# Surrogate-model predictions for known or invented materials (not calculations)

## BiAg2Yb(10-11) slab (R32)
ML-r2SCAN results
tensile surface stress τ averaged over in-plane directions: 0.70 N/m

## Ru2MgReO6 (C2/m), (010) surface
ML-r2SCAN results
tensile surface stress τ averaged over in-plane directions: 0.44 N/m

## CoS6F2 (P-1), (011) surface
ML-r2SCAN+rVV10 results
tensile surface stress τ averaged over in-plane directions: 0.09 N/m

## BaPbO3 (barium metaplumbate) (P6_3/mmc), (21-30)-oriented surface
ML-r2SCAN+U results
tensile surface stress τ averaged over in-plane directions: 0.37 N/m

## CrPt2Hf2Sb(001) slab (I-42d)
ML-r2SCAN results
tensile surface stress τ averaged over in-plane directions: 1.42 N/m

## GaInAs2(001) slab (P-4m2)
ML-r2SCAN+rVV10 results
tensile surface stress τ averaged over in-plane directions: 0.11 N/m

## Fe2Ce3O4(001) slab (P2_1)
ML-r2SCAN results
tensile surface stress τ averaged over in-plane directions: 0.16 N/m

## GaTb3(10-10) slab (P6_3/mmc)
ML-r2SCAN results
tensile surface stress τ averaged over in-plane directions: 1.20 N/m

## LaRhAl2 (Cmcm), (001) surface
ML-r2SCAN results
tensile surface stress τ averaged over in-plane directions: 1.17 N/m

## MgK2H4(001) slab (I4/mmm)
ML-r2SCAN results
tensile surface stress τ averaged over in-plane directions: 0.37 N/m

## AlRhGa2 (Cmcm), (001) surface
ML-r2SCAN results
tensile surface stress τ averaged over in-plane directions: 1.29 N/m

## Os4LaB4(100) slab (P4_2/n)
ML-r2SCAN results
tensile surface stress τ averaged over in-plane directions: 0.06 N/m

## In2Y2N(10-11) slab (R-3m)
ML-r2SCAN results
tensile surface stress τ averaged over in-plane directions: 0.82 N/m

## SrGe2Se5 (Pccn), (001) surface
ML-r2SCAN+rVV10 results
tensile surface stress τ averaged over in-plane directions: 0.21 N/m

## Ni2PrAs2(001) slab (I4/mmm)
ML-r2SCAN results
tensile surface stress τ averaged over in-plane directions: 1.24 N/m

## Gd2Be2GeO7 (P-421m), (001) surface
ML-r2SCAN results
tensile surface stress τ averaged over in-plane directions: 0.28 N/m

## GaNi3(211) slab (Pm-3n)
ML-r2SCAN results
tensile surface stress τ averaged over in-plane directions: 2.19 N/m

## xifengite (Fe5Si3), (10-11)-oriented surface
ML-r2SCAN results
tensile surface stress τ averaged over in-plane directions: 1.69 N/m

## Al2Co(110) slab (Cmcm)
ML-r2SCAN results
tensile surface stress τ averaged over in-plane directions: 2.00 N/m

## Zn3W2O9 (P21/m), (001) surface
ML-r2SCAN results
tensile surface stress τ averaged over in-plane directions: 0.26 N/m

## Hg3MgAs16(010) slab (P2_1)
ML-r2SCAN results
tensile surface stress τ averaged over in-plane directions: 0.23 N/m

## Ni3As2 (trinickel diarsenide) (R32), (10-11)-oriented surface
ML-r2SCAN results
tensile surface stress τ averaged over in-plane directions: 1.15 N/m

## Sc4O(0001) slab (R-3m)
ML-r2SCAN results
tensile surface stress τ averaged over in-plane directions: 0.17 N/m

## Y6P2Se3S(11-2) slab (C2/m)
ML-r2SCAN results
tensile surface stress τ averaged over in-plane directions: 1.59 N/m